Bi2Ti49O25 in P3m1 | ML-r2SCAN | net magnetization: 0.000 Bohr magnetons per atom
PtCaSb in P-6m2 | ML-r2SCAN | interband ε_2 at 2 eV: 6.8
Si6CoSe2 in P-62m | ML-r2SCAN | stiffness matrix element C12: 64 GPa
Au2AgSi2 in Pmmn | ML-r2SCAN | ρλ figure of merit along the worst transport axis: 28.1 ×10⁻¹⁶ Ω m²